Estimates for ideal, clean interfaces

Compound; Functional; Remark; Interfacial work of separation [J/m²]
I4/mmm In(001) on P42/nmc HfO2(001); estimated r2SCAN+rVV10; this method failed a lab check: work of separation; 0.47
cubic AgBr(111)/tetragonal LaOF(101); estimated r2SCAN+rVV10; -; 0.63
chalcopyrite CuInTe2(001)/cubic MgSe2(100); estimated r2SCAN+rVV10; -; 0.42
interface between CuAu(101) and LaGaO3(010) (orthorhombic perovskite structure); estimated r2SCAN+rVV10; this method failed a lab check: a work of adhesion's change between two substrates; 1.58
orthorhombic ScGe2(001)/tetragonal MnF2(101); estimated r2SCAN+rVV10; this method failed a lab check: work of separation; 1.2
rhombohedral MoB2(10-14)/orthorhombic LaScO3(001); estimated r2SCAN+rVV10; this method failed a lab check: work of separation; 2.03
C11b TaNi2(001)/zircon-type ZrSiO4(110); estimated r2SCAN+rVV10; this method failed a lab check: work of separation; 1.3
β-Co(111)/cubic ZnTe(110); estimated r2SCAN+rVV10; this method failed a lab check: work of separation; 1.47